Approximate values: calculated results with some random noise added.

Density functional theory with approximate DFT-r2SCAN puts the transition level above valence band (-1/-3) for a missing La atom in hexagonal La2O3 (remark: the host may rearrange around v_La(-1)) at about 0.7 eV.
Approximate DFT-r2SCAN transition level above valence band (+2/+1) for a substitutional S dopant complexed with a substitutional Ge dopant in cubic diamond (C): about 1.65 eV.
Within the approximate DFT-HSE06 approximation, the transition level above valence band (+1/0) for a Mn interstitial defect in diamond cubic Si takes the value about 1.45 eV.
The value we adopt for the approximate DFT-r2SCAN transition level above valence band (-5/-6) of a missing Hf atom complexed with Ti on the Hf site in polar orthorhombic HfO2 (#29) (remark: Ti_Hf–v_Hf(-5) may not be converged; Ti_Hf–v_Hf(-6) may not be converged; Ti_Hf–v_Hf can rearrange into a lower defect) is 4.6 eV.
